# Learned estimates of DFT results for materials that may not exist (not first-principles results)

At the ML-r2SCAN+rVV10 level, a neutral Te vacancy in tetragonal SnCdTl2Te6Se4 (I-42m, no. 121) (Te-rich limit) shows an E_f of 0.75 eV.
At the ML-r2SCAN level, a neutral Mo vacancy in β-Mo3Gd2O12 (P-421m, no. 113) (Mo-rich limit) shows an E_f of 11.94 eV.
According to ML-r2SCAN, a neutral Sr vacancy in Sr2PrTaCl2O5 (P-1) (Sr-rich) has an E_f of 9.69 eV.
At the ML-r2SCAN level, a neutral Be vacancy in monoclinic Be2Ge2As3P (C2, no. 5) (Be-rich limit) shows an E_f of 2.90 eV.
At the ML-r2SCAN level, a neutral Nb vacancy in tetragonal Nb-Sn compound Nb3Sn2 (P4/mbm, no. 127) (Nb-rich limit) shows an E_f of 1.03 eV.
According to ML-r2SCAN, a neutral O vacancy in Ba2AmB6O12 (R-3) (O-rich) has an E_f of 5.87 eV.
At the ML-r2SCAN level, a neutral Rh vacancy in RhAl2 (Fddd) (Rh-rich) shows an E_f of 3.16 eV.
At the ML-r2SCAN level, a neutral Sc vacancy in NaScV2O7 (C2) (Sc-rich) shows an E_f of 14.48 eV.
According to ML-r2SCAN, a neutral In vacancy in orthorhombic SrInGe2 (strontium indium germanide) (Pnma, no. 62) (In-rich limit) has an E_f of 0.79 eV.
At the ML-r2SCAN+rVV10 level, a neutral P vacancy in Y8Ge3PTe4 (R-3m) (P-rich) shows an E_f of 4.63 eV.
According to ML-r2SCAN, a neutral Cu vacancy in cubic La-Al-Zn-Cu compound La20Al3Zn2Cu15 (F-43m, no. 216) (Cu-rich limit) has an E_f of 0.25 eV.
At the ML-PBEsol level, a neutral Ni vacancy in Ni2Rh3Au5 (Cmc21) (Ni-rich) shows an E_f of 0.74 eV.
At the ML-r2SCAN+rVV10 level, a neutral Y vacancy in Y5Sb3 (P63/mcm) (Y-rich) shows an E_f of 0.92 eV.
At the ML-r2SCAN+rVV10 level, a neutral In vacancy in tetragonal In2AlAs3 (indium aluminum arsenide) (I-4m2, no. 119) (In-rich limit) shows an E_f of 3.88 eV.
At the ML-r2SCAN level, a neutral vanadium vacancy in triclinic Mg8V5O16 (magnesium vanadium oxide) (P-1, no. 2) (V-rich limit) shows an E_f of 3.06 eV.
According to ML-r2SCAN, a neutral N vacancy in KNbN2 (Pbca) (N-rich) has an E_f of 3.55 eV.
According to ML-r2SCAN, a neutral Ga vacancy in orthorhombic LaYGaC (lanthanum yttrium gallium carbide) (Cmcm, no. 63) (Ga-rich limit) has an E_f of 1.74 eV.
According to ML-r2SCAN, a neutral Si vacancy in trigonal Si37Pt35 (P3m1, no. 156) (Si-rich limit) has an E_f of -0.10 eV.
At the ML-r2SCAN level, a neutral Te vacancy in tetragonal Cu2CdTiTe4 (copper cadmium titanium telluride) (I-42m, no. 121) (Te-rich limit) shows an E_f of 2.92 eV.
According to ML-r2SCAN, a neutral Al vacancy in Al2AsSe (R-3m) (Al-rich) has an E_f of 0.05 eV.
According to ML-r2SCAN, a neutral O vacancy in Ag3WO4 (R3c) (O-rich) has an E_f of 3.27 eV.
At the ML-r2SCAN level, a neutral Ni vacancy in orthorhombic Au-Ni-Pd compound Au2Ni3Pd3 (Imm2, no. 44) (Ni-rich limit) shows an E_f of 0.69 eV.
At the ML-r2SCAN level, a neutral Pr vacancy in cubic Pr-Pt compound Pr3Pt (Pm-3n, no. 223) (Pr-rich limit) shows an E_f of 1.37 eV.
At the ML-r2SCANh level, a neutral Ru vacancy in rhombohedral RuBe2H6 (ruthenium beryllium hydride) (R-3, no. 148) (Ru-rich limit) shows an E_f of 2.32 eV.
At the ML-r2SCAN level, a neutral Zn vacancy in triclinic Ba2Zn3InN2 (barium zinc indium nitride) (P-1, no. 2) (Zn-rich limit) shows an E_f of 0.91 eV.
At the ML-r2SCAN level, a neutral Rh vacancy in cubic Rh-Ni compound Rh3Ni (Pm-3m, no. 221) (Rh-rich limit) shows an E_f of 1.65 eV.
At the ML-r2SCAN level, a neutral Co vacancy in tetragonal Sc2CoPtC (scandium cobalt platinum carbide) (P4/mmm, no. 123) (Co-rich limit) shows an E_f of 1.68 eV.
According to ML-r2SCAN+U, a neutral O vacancy in Al3CoSb2O9 (P-3m1) (O-rich) has an E_f of 4.68 eV.
At the ML-r2SCAN level, a neutral Y vacancy in YAu2O4 (C2/c) (Y-rich) shows an E_f of 11.70 eV.
At the ML-r2SCAN+rVV10 level, a neutral Si vacancy in tetragonal Pd2SiSe4 (I422, no. 97) (Si-rich limit) shows an E_f of 3.52 eV.
At the ML-r2SCAN+rVV10 level, a neutral O vacancy in trigonal Al2CuSbO6 (P3, no. 143) (O-rich limit) shows an E_f of 3.74 eV.
At the ML-r2SCAN level, a neutral Fe vacancy in tetragonal W-Fe-Pd compound W2FePd (P4/nmm, no. 129) (Fe-rich limit) shows an E_f of 2.02 eV.